Ca2PdZn4Ge3 (space group P-4m2, no. 115) | ML-r2SCAN | ε2^inter(0.5 eV) 38.6
Y2Rh3IrSi4 (space group P-4m2, no. 115) | ML-r2SCAN | ε2^inter(0.5 eV) 36.5
N4Ir2Ga (space group R-3m, no. 166) | ML-r2SCAN | ε2^inter(0.5 eV) 37.7
Ba2SrMn3Fe9Ag2 (space group Cmmm, no. 65) | ML-r2SCAN | ε2^inter(0.5 eV) 53
Mo2Nb10NiAu3 (space group Pmmm, no. 47) | ML-r2SCAN | ε2^inter(0.5 eV) 140
Ta2AlCoCu2Pt (space group I-4m2, no. 119) | ML-r2SCAN | ε2^inter(0.5 eV) 29.4
La2Ni3PdSi4 (space group P-4m2, no. 115) | ML-r2SCAN | ε2^inter(0.5 eV) 60
ZrAuNi3 (space group P2, no. 3) | ML-r2SCAN | ε2^inter(0.5 eV) 52
Y6ZrTiGa10 (space group Cmce, no. 64) | ML-r2SCAN+rVV10 | ε2^inter(0.5 eV) 47
Bi3Mg3CuAgAu (space group P-6, no. 174) | ML-r2SCAN | ε2^inter(0.5 eV) 37.0
ZrV4Hf5 (space group P4/mmm, no. 123) | ML-r2SCAN | ε2^inter(0.5 eV) 59
Ca8Sn (space group I4/mmm, no. 139) | ML-r2SCAN | ε2^inter(0.5 eV) 60